Estimates from a network trained on simulations (not first-principles results).

When W2B on Si (111), with N segregated at the interface is calculated with ML-r2SCAN meta-GGA, the areal energy density of the interface is 1.21 J/m².
We ran ML-r2SCAN meta-GGA on Be on BAs (001) and found that its areal energy density of the interface is 1.73 J/m².
When Ni2Ge on CdTe (001) is calculated with ML-r2SCAN meta-GGA, the areal energy density of the interface is 1.10 J/m².
We ran ML-r2SCAN meta-GGA on ErAs on CdS (0001) and found that its areal energy density of the interface is -0.89 J/m².
We ran ML-r2SCAN meta-GGA on V3Si on CdTe(001) and found that its areal energy density of the interface is 1.14 J/m².
We ran ML-r2SCAN meta-GGA on YS on AlGaN2 (10-10) and found that its areal energy density of the interface is 0.35 J/m².
We ran ML-r2SCAN meta-GGA on YNi on 6H-SiC (000-1) and found that its areal energy density of the interface is 1.02 J/m².
We ran ML-r2SCAN meta-GGA on YGe on CdS (0001) and found that its areal energy density of the interface is -1.84 J/m².
We ran ML-r2SCAN meta-GGA on Nb3Ga on Ga2AsP (001) and found that its areal energy density of the interface is 0.41 J/m².
When LaIr5 on CdS(000-1) is calculated with ML-r2SCAN meta-GGA, the areal energy density of the interface is -0.98 J/m².
When LaPd5 on BAs (001) is calculated with ML-r2SCAN meta-GGA, the areal energy density of the interface is -0.02 J/m².
We ran ML-r2SCAN meta-GGA on HfIr3 on InGaAs2 (001) and found that its areal energy density of the interface is 0.84 J/m².
We ran ML-r2SCAN meta-GGA on CuGa2 on SiGe (110) and found that its areal energy density of the interface is 0.76 J/m².
We ran ML-r2SCAN meta-GGA on LaNi3 on c-BN (001) and found that its areal energy density of the interface is 3.04 J/m².
When Ti2Pd3 on InGaAs2(001) is calculated with ML-r2SCAN meta-GGA, the areal energy density of the interface is 0.35 J/m².
When Ti3Ga on ZnO(10-10) is calculated with ML-r2SCAN meta-GGA, the areal energy density of the interface is -3.61 J/m².
We ran ML-r2SCAN meta-GGA on VPt on AlGaSb2 (110) and found that its areal energy density of the interface is 0.48 J/m².
When TaIr3 on ZnTe (001) is calculated with ML-r2SCAN meta-GGA, the areal energy density of the interface is 1.60 J/m².
We ran ML-r2SCAN meta-GGA on CoSi on c-BN(001) and found that its areal energy density of the interface is 4.41 J/m².
We ran ML-r2SCAN meta-GGA on Sc5Si3 on Si (001), with Ca segregated at the interface and found that its areal energy density of the interface is 0.66 J/m².
We ran ML-r2SCAN meta-GGA on Mo2C on InAlAs2 (110) and found that its areal energy density of the interface is 1.68 J/m².
When TiH2 on Ga2AsP (110) is calculated with ML-r2SCAN meta-GGA, the areal energy density of the interface is 0.97 J/m².
When Nb3Te on AlN (000-1) is calculated with ML-r2SCAN meta-GGA, the areal energy density of the interface is 2.17 J/m².
When NbB2 on InGaAs2(110) is calculated with ML-r2SCAN meta-GGA, the areal energy density of the interface is 1.32 J/m².